Rough figures, taken from calculations and perturbed at random.

With the approximate HSE06 hybrid DFT functional, the transition level above valence band (-1/-3) for a vacancy of Hf next to interstitial H in HfSiO4 (I41/amd) works out to about 2.4 eV.
Q: What is the approximate HSE06 hybrid DFT transition level above valence band (+3/+1) for a complex of a substitutional C impurity at the N site and a B-on-N antisite defect in h-BN (P6<sub>3</sub>/mmc) (remark: B_N–C_N(+3) may not be converged)? A: 0.3 eV.
Using approximate HSE06 hybrid DFT, we find that the transition level above valence band (+2/+1) for a complex of a substitutional Mg impurity at the Sc site and a substitutional Mg impurity at the Sc site in C-type O<sub>3</sub>Sc<sub>2</sub> (remark: the host may rearrange around Mg_Sc–Mg_Sc(+2); the host may rearrange around Mg_Sc–Mg_Sc(+1)) is 0.24 eV.
The approximate PBE0 prediction for the transition level above valence band (+4/+3) of Ca on La's site next to N on O's site in rhombohedral LaAlO3 (R-3c) is 1.1 eV.
The short answer is that the approximate r2SCAN meta-GGA transition level above valence band (+5/+4) for Hf on La's site next to Si on La's site in hexagonal La2O3 (P-3m1) (remark: the host may rearrange around Hf_La–Si_La(+4); the host may rearrange around Hf_La–Si_La(+5)) is 0.08 eV.
For the transition level above valence band (+2/+1) of N on O's site next to P on Ge's site in alpha-quartz GeO2 (P3121), approximate r2SCAN meta-GGA yields about -0.21 eV.
Here the transition level above valence band (+3/+2) for a complex of a substitutional Ge impurity at the Y site and a substitutional Al impurity at the Y site in C-type O<sub>3</sub>Y<sub>2</sub> (remark: the host may rearrange around Al_Y–Ge_Y(+3)) is given by approximate HSE06 hybrid DFT as 0.36 eV.
